amorphous SiO2/HfO2 with a mixed-oxide dipole layer (50% Dy, 50% Ta) by ML-r2SCAN (remark: a learned potential made the glass; this method failed a lab check; the HfO2 is largely crystalline) => ΔVth -0.175 V
palladium containing dissolved vanadium at 450 kelvin by ML-r2SCAN => grain boundary segregation free energy -0.10 eV
Ca(001) on a MoC(10−11) (tungsten carbide structure) substrate by ML-r2SCAN+rVV10 (remark: this method failed a lab check) => work of interfacial separation per unit area 1.99 J m⁻²
amorphous Hf56Si25Te19 oxide by ML-r2SCAN+rVV10 (remark: a learned potential made the glass) => Young's modulus E 92 GPa
tetragonal calcium zinc silicide CaZnSi3 (I4mm, no. 107) by ML-r2SCAN => compression modulus 75 GPa
P63/mmc TaS2(0001) on P63/mmc BaAgSb(0001) by ML-r2SCAN+rVV10 with HSE06 band edges (remark: this method failed a lab check) => electron barrier height 0.82 eV
tetragonal NaLaW2O8 (sodium lanthanum tungstate) (I-4, no. 82) by ML-r2SCAN => average electron effective mass 2.8 m_0
tetragonal iron copper silver telluride FeCuAg3Te4 (I-42m, no. 121) by ML-r2SCAN => modulus of rigidity (G) 11.0 GPa
Cr2Ag2SnGeS6 (Cmcm) by ML-r2SCAN => predicted bandgap 0.69 eV
NiSi/β-Ga2O3(010) by ML-r2SCAN => areal energy density of the interface 1.13 J m⁻²
Zr6TlBi (Pmma), (001) surface by ML-r2SCAN => work function φ 3.88 eV
K9Rb3Ce4U8O36 (P4/nmm) by ML-r2SCAN+U => predicted bandgap 0.54 eV
monoclinic gallium aluminum phosphide Ga2AlP3 (C2, no. 5) by ML-HSEsol (remark: without LO-TO splitting) => maximum zone-center phonon frequency (no LO-TO splitting) 446 cm-1
orthorhombic tantalum platinum selenide Ta2Pt3Se8 (Pbam, no. 55), (201) slab by ML-r2SCAN+rVV10 => ionization potential 5.35 eV
InxAl1−xP (x = 0.8125)/Hg0.375Zn0.3125Mg0.3125S0.875Te0.125 heterojunction, coherently strained to (001)-oriented InP by ML-HSE06+SOC (remark: this method failed a lab check) => CBO (Hg0.375Zn0.3125Mg0.3125S0.875Te0.125 relative to In0.8125Al0.1875P) -0.44 eV
orthorhombic radium calcium oxide RaCaO2 (Cmcm, no. 63), oxygen self-interstitial, in the growth regime where the defect forms most readily by ML-r2SCAN with HSE06 band edges (remark: further charges may be stable) => defect formation energy with EF halfway between the VBM and CBM 0.96 eV
amorphous Ge49Sb7Se44 by an ML model of a learned potential => density 4.78 g/cc
P63/mmc Dy(10-11) on P-3m1 La2O3(0001) by ML-r2SCAN+rVV10 with HSE06 band edges (remark: this method failed a lab check; 4f levels left out) => electron barrier height 0.91 eV
YAlO3/AgTaO3 heterojunction, coherently strained to (001)-oriented LaAlO3 by an ML model of a dielectric-dependent hybrid+SOC (remark: this method failed a lab check) => VBO (YAlO3 relative to AgTaO3) -1.13 eV
tetragonal Ga6Cu39Sn2Pt intermetallic (P4mm, no. 99) by ML-HSE06 => predicted bandgap 0.00 eV
monoclinic cobalt nickel arsenide CoNi2As4 (C2/m, no. 12) by ML-r2SCAN => formation energy -0.22 eV/atom
Cu (copper), Ga in dilute solid solution by ML-r2SCAN => E_sol relative to the pure solute element -0.45 eV
β-Al0.25In0.25Ga1.5O3/β-Al1.25In0.5Ga0.25O3 heterojunction, coherently strained to (001)-oriented β-AlGaO3 by an ML model of a dielectric-dependent hybrid+SOC (remark: this method failed a lab check) => CBO (β-Al1.25In0.5Ga0.25O3 relative to β-Al0.25In0.25Ga1.5O3) 0.40 eV
monolayer ZrNCl supported on TaN(110) by ML-r2SCAN+rVV10 => work of adhesion W_adh for rigid separation 1.57 J m⁻²